These calculated values have been blurred a little, so none is exact.

Property: segregation energy per defect; system: a Σ3(111) grain boundary in Cu with C in hole 2 and C in hole 3 and its roomy atom taken out and its tight atom taken out, in a 3-fold cell; approximate r2SCAN (Ansatz, relaxing) value: about -0.84 eV.
For the CoGa3/CdS(0001) interface (remark: this method failed its lab check), the hole barrier expected from approximate r2SCAN with HSE06 band edges is 2.1 eV.
Note on interstitial Ni (Ni_i) diffusion in Al2O3 (#12, θ-phase, +2 charge state, unpaired electrons: 2): upper bound on the migration barrier (in all three dimensions) with approximate DFT-r2SCAN is about 1.75 eV.
The approximate DFT-r2SCAN number for the segregation energy at the deepest site of Hg in the Ta matrix (T = 450 K) is about -0.2 eV.
